Rough figures, taken from calculations and perturbed at random

formula & symmetry & system & method & remark & result \\
\hline
alpha-tin(II) oxide & - & point defect H$_{i}$ & approximate HSE & at or just beyond a band edge in HSE06 & transition level above valence band (+1/-1) 0.67 eV \\
HfZrO4 & Pc & Mg on Hf's site next to Sr on Hf's site, an ordered alloy & approximate HSE & the host may rearrange around Mg_Hf–Sr_Hf(-2) & transition level above valence band (-2/-4) 2.44 eV \\
sapphire (aluminium oxide) & - & point defect Li$_{Al}$ & approximate HSE & - & transition level above valence band (-1/-2) 2.43 eV \\
hafnon (hafnium(IV) silicate) & - & nearest-neighbor H$_{i}$–Ti$_{Hf}$ pair & approximate HSE & - & transition level above valence band (-2/-3) 6.48 eV \\
wurtzite gallium mononitride & - & nearest-neighbor In$_{Ga}$–Be$_{Ga}$ pair & approximate HSE & - & transition level above valence band (0/-1) 0.84 eV \\
hafnium dioxide & No. 29 & nearest-neighbor V$_{Hf}$–Zr$_{Hf}$ pair & approximate HSE & the host may rearrange around Zr_Hf–v_Hf(-1); Zr_Hf–v_Hf can rearrange into a lower defect & transition level above valence band (-1/-2) 1.45 eV \\
CaF2 & Fm-3m & vacancy of Ca next to a vacancy of F & approximate HSE & - & transition level above valence band (0/-1) 0.77 eV \\
α-quartz silicon(IV) oxide & No. 154 & nearest-neighbor Cu$_{i}$–C$_{Si}$ pair & approximate HSE & C_Si–Cu_i(-2) can rearrange into a lower defect; the host may rearrange around C_Si–Cu_i(-2); some electrons of C_Si–Cu_i(-2) may be the host's own; C_Si–Cu_i(-3) can rearrange into a lower defect; the host may rearrange around C_Si–Cu_i(-3); some electrons of C_Si–Cu_i(-3) may be the host's own; C_Si–Cu_i(-3) may not be converged; C_Si–Cu_i can rearrange into a lower defect & transition level above valence band (-2/-3) 7.95 eV \\
w-aluminium nitride & - & nearest-neighbor Ge$_{Al}$–Ca$_{Al}$ pair & approximate HSE & - & transition level above valence band (0/-2) 5.69 eV \\
zinc-blende SiGe & F-43m & vacancy of Si next to interstitial F, an ordered alloy & approximate HSE & v_Si–F_i(-1) can rearrange into a lower defect; v_Si–F_i(-2) can rearrange into a lower defect & transition level above valence band (-1/-2) 1.21 eV \\
monoclinic zirconium oxide & - & nearest-neighbor Y$_{Zr}$–Si$_{Zr}$ pair & approximate HSE & the host may rearrange around Si_Zr–Y_Zr(+1) & transition level above valence band (+1/0) 0.26 eV \\
rhombohedral LaAlO3 & R-3c & Sr on La's site next to a vacancy of La & approximate HSE & Sr_La–v_La(+1) has rearranged away from the named sites; the host may rearrange around Sr_La–v_La(+1); a lower state of Sr_La–v_La(+1) may be missing; Sr_La–v_La(0) has rearranged away from the named sites; the host may rearrange around Sr_La–v_La(0) & transition level above valence band (+1/0) 0.29 eV \\